Crystal, Space group, Case, Theory, Remark, (0/+) thermodynamic transition level above the valence band edge [eV]
mercury aluminum oxide HgAl2O4, "C2/c, No. 15", substitutional F on the O site (F_O), ML-DFT-HSE06, further charges may be stable, 3.04
cesium rubidium selenide CsRbSe, "Pnma, No. 62", Se vacancy (V_Se), ML-r²SCAN+rVV10 with HSE06 band edges, further charges may be stable, 2.38
magnesium gallium oxide MgGa2O4, "Imma, No. 74", substitutional Ni on the Mg site (Ni_Mg), ML-r²SCAN with HSE06 band edges, further charges may be stable, 1.81
BaTi4O9, Pmmn, Cl on O's site, ML-DFT-HSE06, further charges may be stable, 3.81
FeIn31O48, R-3, interstitial Li, ML-r²SCAN with HSE06 band edges, further charges may be stable, 2.62
magnesium titanium oxide Mg2Ti3O8, "P63mc, No. 186", substitutional Cl on the O site (Cl_O), ML-DFT-HSE06, further charges may be stable, 3.74
Ag1 Bi2 Cl1 Se3, P21/m, Er incorporated on the Ag sublattice, ML-r²SCAN+rVV10 with HSE06 band edges, further charges may be stable; 4f levels left out, 1.11
aluminum phosphide AlP, "F-43m, No. 216", substitutional Si on the Al site (Si_Al), ML-DFT-HSE06, further charges may be stable, 2.26
ZnGeN2, "Pna21, No. 33", substitutional Al on the Zn site (Al_Zn), ML-DFT-HSE06, further charges may be stable, 3.27
barium tantalum fluoride BaTaF7, "Pa-3, No. 205", F vacancy (V_F), ML-DD-RSH-CAM, further charges may be stable, 8.48
Pb5Ca2Sr2Ba2S11, "I-42d, No. 122", substitutional Ta on the Sr site (Ta_Sr), ML-DD-RSH-CAM, further charges may be stable, 2.06
zinc tin sulfide ZnSn2S5, "I-43m, No. 217", S vacancy (V_S), ML-DD-RSH-CAM, further charges may be stable, 1.49